ML estimates for possibly hypothetical materials (not first-principles results).

According to ML-r2SCAN meta-GGA, the (102) facet of CuCo2GaTe4 (space group I-42m) (from the bulk band edges) has an IP of 5.0 eV.
According to ML-HSE06 hybrid DFT, the (0001) facet of PtRuF6 (space group P-31c) (from the bulk band edges) has an IP of 8.4 eV.